Estimates for ideal, clean interfaces

compound & functional & remark & result \\
\hline
interface between Pd(111) and orthorhombic perovskite-structured SrHfO$_{3}$(001) & ML-r2SCAN+rVV10 & this method failed a lab check: a work of adhesion's change between two substrates & ideal work of separation (W$_{sep}$) 1.41 J/m^2 \\
P4/mmm NbIr(101) on P-62m Pd2Si(0001) & ML-r2SCAN+rVV10 & - & separation work 3.59 J/m^2 \\
film of Fe$_{3}$Al(100) (Fm-3m) on Pt$_{2}$Si$_{3}$(10-10) (P6$_{3}$/mmc) & ML-r2SCAN+rVV10 & - & separation work 3.59 J/m^2 \\
Pm-3m AuZn(110) on P-3m1 SrMg2N2(0001) & ML-r2SCAN+rVV10 & this method failed a lab check: work of separation & separation work 1.51 J/m^2 \\
P63/mcm Zr5Al3C(10-10) on Fm-3m PbTe(110) & ML-r2SCAN+rVV10 & this method failed a lab check: work of separation & separation work 1.45 J/m^2 \\
film of TaRuSb(110) (F-43m) on Ba$_{2}$SnO$_{4}$(001) (I4/mmm) & ML-r2SCAN+rVV10 & - & separation work 1.65 J/m^2 \\
film of Nb$_{2}$GaC(0001) (P6$_{3}$/mmc) on Fe$_{4}$N(111) (Pm-3m) & ML-r2SCAN+rVV10 & - & separation work 5.19 J/m^2 \\
Fd-3m LaRh2(111) on I4/mmm Pt2Si(101) & ML-r2SCAN+rVV10 & - & separation work 2.87 J/m^2 \\